Surrogate-model predictions

Fddd TiGe2(111) on Fm-3m NaCl(100)
functional: ML-r2SCAN+rVV10
remark: this method failed a lab check: work of separation
work of separation: 0.27 J/m²

cubic Ag(111)/tetragonal Nb₅Si₃(100)
functional: ML-r2SCAN+rVV10
work of separation: 2.57 J/m²

trigonal GeO₂(101̄0)/monoclinic Nb₂O₅(100)
functional: ML-r2SCAN+rVV10
work of separation: 2.76 J/m²

orthorhombic TiSi(110)/rhombohedral Y₂C(101̄4)
functional: ML-r2SCAN+rVV10
work of separation: 2.24 J/m²

orthorhombic W₂C(101)/orthorhombic PdGe(011)
functional: ML-r2SCAN+rVV10
work of separation: 3.76 J/m²

R-3m KLaO2(10-14) on Fd-3m Si(100)
functional: ML-r2SCAN+rVV10
work of separation: 1.91 J/m²

Pm-3m TbHg(111) on P-3m1 MgO2H2(0001)
functional: ML-r2SCAN+rVV10
remark: this method failed a lab check: work of separation
work of separation: 0.9 J/m²

hexagonal TiSe(101̄0)/cubic HoS(100)
functional: ML-r2SCAN+rVV10
work of separation: 0.85 J/m²

cubic HfMo₂(110)/orthorhombic Pd₃B(001)
functional: ML-r2SCAN+rVV10
work of separation: 4.57 J/m²

hexagonal Pt₂Ge(101̄0)/cubic Ni₃Si(110)
functional: ML-r2SCAN+rVV10
work of separation: 3.88 J/m²

I4/m Nb5Se4(110) on I-42d CuBS2(110)
functional: ML-r2SCAN+rVV10
remark: this method failed a lab check: work of separation
work of separation: 0.47 J/m²

P4/mbm V3B2(100) on Pnma MgB4(001)
functional: ML-r2SCAN+rVV10
remark: this method failed a lab check: work of separation
work of separation: 4.54 J/m²

R-3m PtCoO2(0001) on P63/mcm Nb5N6(10-10)
functional: ML-r2SCAN+rVV10
work of separation: 5.66 J/m²

cubic TaIr₃(111)/cubic NbIr₃(110)
functional: ML-r2SCAN+rVV10
work of separation: 5.19 J/m²

P6/mmm AlB2(10-11) on Cmcm YSi(010)
functional: ML-r2SCAN+rVV10
work of separation: 2.11 J/m²

Im-3m Ta(110) on I4/mcm KInTe2(110)
functional: ML-r2SCAN+rVV10
remark: this method failed a lab check: work of separation
work of separation: 1.98 J/m²

cubic LaSb(100)/cubic ScNi₂(110)
functional: ML-r2SCAN+rVV10
work of separation: 2.25 J/m²

trigonal V₆C₅(0001)/cubic Xe(110)
functional: ML-r2SCAN+rVV10
remark: this method failed a lab check: work of separation
work of separation: 0.25 J/m²

hexagonal Cr₂AlC(101̄0)/orthorhombic TaIrTe₄(001)
functional: ML-r2SCAN+rVV10
work of separation: 0.8 J/m²

Im-3m Cr(100) on Fm-3m Ag(111)
functional: ML-r2SCAN+rVV10
work of separation: 2.25 J/m²

rhombohedral GeTe(112̄0)/cubic BaZrO₃(110)
functional: ML-r2SCAN+rVV10
work of separation: 1.01 J/m²

cubic LaS(100)/tetragonal AgIn₅Se₈(001)
functional: ML-r2SCAN+rVV10
remark: this method failed a lab check: work of separation
work of separation: 1.05 J/m²

rhombohedral RbErO₂(0001)/cubic MgAl₂O₄(111)
functional: ML-r2SCAN+rVV10
work of separation: 1.02 J/m²

cubic Cu₃TaSe₄(100)/cubic BeSe(100)
functional: ML-r2SCAN+rVV10
work of separation: 0.57 J/m²

orthorhombic Pt₂Ge₃(001)/cubic Co₂FeAl(111)
functional: ML-r2SCAN+rVV10
work of separation: 3.64 J/m²

R-3m KNdS2(10-11) on F-43m ZnS(110)
functional: ML-r2SCAN+rVV10
work of separation: 0.33 J/m²

trigonal PtSe₂(0001)/hexagonal Zn(101̄0)
functional: ML-r2SCAN+rVV10
work of separation: 0.62 J/m²

P4/nmm AgLaOS(001) on Pnma BaBr2(001)
functional: ML-r2SCAN+rVV10
work of separation: 0.8 J/m²

cubic Cr(111)/hexagonal PdTe(101̄0)
functional: ML-r2SCAN+rVV10
work of separation: 2.84 J/m²

P4/mmm TiAl(101) on R-3 BaSnF6(11-20)
functional: ML-r2SCAN+rVV10
remark: this method failed a lab check: work of separation
work of separation: 1.12 J/m²

cubic Co(110)/monoclinic HfSe₃(001)
functional: ML-r2SCAN+rVV10
remark: this method failed a lab check: work of separation
work of separation: 1.74 J/m²

cubic CuAu₃(110)/cubic Cu(111)
functional: ML-r2SCAN+rVV10
work of separation: 2.72 J/m²